Within ML-r2SCAN shifted to the HSE06 gap, Ag3CdF6 [P2_1/c, No. 14] is found to have a refractive index at 589 nm of 1.82.

AlGa2Te2AsSe [Pccm, No. 49] was studied in ML-r2SCAN shifted to the HSE06 gap + spin-orbit coupling, where its refractive index at 589 nm equals 3.36.

Within ML-r2SCAN+rVV10 shifted to the HSE06 gap, HoInS3 [P2_1/m, No. 11] is found to have a refractive index at 589 nm of 2.49.

K4Ce3PuO8 [R-3m, No. 166] was studied in ML-r2SCAN+rVV10 shifted to the HSE06 gap, where its refractive index at 589 nm equals 1.98.

SrAgZnF7 [P2_1/c, No. 14] was studied in ML-r2SCAN shifted to the HSE06 gap, where its refractive index at 589 nm equals 1.93.

Within ML-r2SCAN+rVV10 shifted to the HSE06 gap, C5HF4Sb [Pnma, No. 62] is found to have a refractive index at 589 nm of 1.87.

Li2CeCo2S4 [C2/m, No. 12] was studied in ML-r2SCAN+rVV10 shifted to the HSE06 gap, where its refractive index at 589 nm equals 3.17.

Within ML-r2SCAN+U shifted to the HSE06 gap, NiSi4O11 [P-1, No. 2] is found to have a refractive index at 589 nm of 1.69.

Fr8Hf3SiSe4S8 [Cmcm, No. 63] was studied in ML-r2SCAN+rVV10 shifted to the HSE06 gap, where its refractive index at 589 nm equals 2.23.

Within ML-r2SCAN+U+rVV10 shifted to the HSE06 gap, RbSn2VBr8 [P-1, No. 2] is found to have a refractive index at 589 nm of 2.25.

AlFe2P2CO13 [P2_1/m, No. 11] was studied in ML-r2SCAN+U shifted to the HSE06 gap, where its refractive index at 589 nm equals 1.78.

Within ML-r2SCAN+U shifted to the HSE06 gap, Ba5Ce8Co4O21 [I4/m] is found to have a refractive index at 589 nm of 2.30.